These notes report only estimates from a machine-learned model of what the named methods would give, not calculations or measurements. Some random noise has been added.

The table lists the estimated HSE06 cluster binding energy (isolated neutral vacancy and dopants minus the neutral cluster) for a vacancy decorated with three S and one Sb on adjacent substitutional sites in silicon as about 10.1 eV.
The estimated HSE06 result for the pairwise binding energy of Sr occupying one Sc site next to an extra Nb atom between lattice sites in Sc2O3 (Ia-3) (remark: all defects neutral) is 5.0 eV.
Turning to the defect in silicon made by adding interstitial Ti to a dopant-vacancy complex of composition GaV (remark: all defects neutral), the estimated HSE06 binding energy of the added interstitial amounts to 2.74 eV.
The estimated HSE06 result for the neutral-state binding energy of a single Au interstitial with a single Pd interstitial as its nearest neighbour in silicon is about 1.47 eV.
At the estimated HSE06 level, the attachment energy (one extra neutral interstitial joining a neutral cluster, positive if bound) for an extra Ta atom between lattice sites added to a complex of one vacancy and four Al on adjoining lattice sites in germanium is 2.48 eV.
Here the neutral-pair binding energy for one Cd atom in place of a host Ge atom adjacent to Ca at a site normally held by Si in SiGe is given by estimated HSE06 as 1.47 eV.
We consider Ni2Si(100) (Co2Si structure) covered first with 7.7 Cl atoms per square nanometre and then with K(110) (remark: not checked against measurements), for which the estimated r2SCAN interfacial work of separation is 0.77 J/m2.
The predicted relaxed film-substrate work of separation for the Mg(0001)/rock salt-type MgO(001) junction incorporating Zr at 0.89 monolayer coverage (remark: not checked against measurements), using estimated r2SCAN, is about 1.2 J/m2.
The table lists the estimated r2SCAN dopant segregation energy (best interface site relative to the semiconductor interior, negative if the interface is preferred) for the C_Ge substitutional defect sitting between the V3Si film and the Ge(001) surface (remark: an idealized interface) as -2.2 eV.
For monolayer WSe2 with a single Au adatom sitting right next to an extra H atom on the monolayer, the pairing energy (isolated neutral defects minus neutral pair, positive if bound) at the estimated HSE06 level of theory is 2.6 eV.
Within the estimated HSE06 approximation, the neutral-state binding energy for Cu at an interstitial site and Ni on the Ge sublattice on neighbouring sites in quartz-type GeO2 takes the value 4.4 eV.
With estimated HSE06, the binding energy (drop in energy from two distant neutral defects to one neutral pair) for a complex of the Pt-on-Ge substitution and the Ru-on-Si substitution at nearest-neighbour separation in SiGe, ordered as zinc blende (the real alloy is random) is about 0.0 eV.
The estimated r2SCAN+rVV10 value of the work of separation for Ir(111) on In2O3(0001) (corundum structure) with 1/2 ML of H trapped beneath the film (remark: this method failed a lab check: a work of adhesion's change between two substrates) is 0.6 J/m².
For a complex of substitutional Pd on the Mo site and the Ni_i defect at nearest-neighbour separation in bulk 2H-MoS2, the complex binding energy (sum of the two neutral formation energies minus that of the neutral pair) expected from estimated HSE06 is about 1.7 eV.
For the binding energy (separated minus paired, all defects neutral) of Hf at an interstitial site in the first coordination shell of an interstitial Co atom in silicon, estimated HSE06 yields 1.76 eV.
